Au3Pt (space group Imm2) by ML-PBEsol with spin–orbit coupling -> phonon-limited resistivity at 300 K 5.8 μΩ cm
CrYS4 (space group P6/mmm) by ML-r²SCAN -> phonon-limited resistivity at 300 K 98 μΩ cm
rhombohedral PbInTe2 (space group R-3m) by ML-PBEsol with spin–orbit coupling -> phonon-limited resistivity at 300 K 49 μΩ cm
hexagonal Gd2NiP2 (space group P63/mmc) by ML-r²SCAN -> phonon-limited resistivity at 300 K 44.5 μΩ cm
tetragonal ScNiGa5 (space group P4/mmm) by ML-r²SCAN -> phonon-limited resistivity at 300 K 15.6 μΩ cm
rhombohedral PbCu3 (space group R-3m) by ML-r²SCAN -> phonon-limited resistivity at 300 K 11.9 μΩ cm
tetragonal LaNiIn5 (space group P4/mmm) by ML-r²SCAN -> phonon-limited resistivity at 300 K 15.9 μΩ cm
MgAu4Bi5 (space group C2/m) by ML-PBEsol with spin–orbit coupling -> phonon-limited resistivity at 300 K 51 μΩ cm
Au8Si (space group P42/n) by ML-PBEsol -> phonon-limited resistivity at 300 K 14.5 μΩ cm
orthorhombic Mn2TaO5 (space group Cmcm) by ML-PBEsol -> phonon-limited resistivity at 300 K 100 μΩ cm
Co2InC2 (space group P-6m2) by ML-PBEsol -> phonon-limited resistivity at 300 K 17.4 μΩ cm
orthorhombic Ca2Cu9Au (space group Pmmm) by ML-r²SCAN -> phonon-limited resistivity at 300 K 6.5 μΩ cm
tetragonal NbAg4Zn5 (space group P4/mmm) by ML-r²SCAN -> phonon-limited resistivity at 300 K 10.8 μΩ cm
AlZnIn3Sn3 (space group Fm-3m) by ML-r²SCAN -> phonon-limited resistivity at 300 K 17.5 μΩ cm
orthorhombic TaRh6Sb (space group Pmna) by ML-PBEsol with spin–orbit coupling -> phonon-limited resistivity at 300 K 30.0 μΩ cm
AsZn10Al2 (space group Fmmm) by ML-r²SCAN -> phonon-limited resistivity at 300 K 15.3 μΩ cm
tetragonal Sc2La5SiGe2 (space group P4/mbm) by ML-r²SCAN -> phonon-limited resistivity at 300 K 215 μΩ cm
monoclinic Mg3Ir2P2 (space group C2/m) by ML-PBEsol with spin–orbit coupling -> phonon-limited resistivity at 300 K 49 μΩ cm
cubic InAl2 (space group Fd-3m) by ML-PBEsol -> phonon-limited resistivity at 300 K 5.5 μΩ cm
orthorhombic Ti3SnO (space group Cmcm) by ML-PBEsol -> phonon-limited resistivity at 300 K 63 μΩ cm
monoclinic Y6Rh2AuTe3 (space group C2/m) by ML-r²SCAN -> phonon-limited resistivity at 300 K 78 μΩ cm
YPd (space group Cmcm) by ML-r²SCAN -> phonon-limited resistivity at 300 K 15.4 μΩ cm
cubic CaMgPd2 (space group Fm-3m) by ML-PBEsol -> phonon-limited resistivity at 300 K 7.8 μΩ cm
tetragonal Y3Ta2N6 (space group I4/mmm) by ML-r²SCAN -> phonon-limited resistivity at 300 K 52 μΩ cm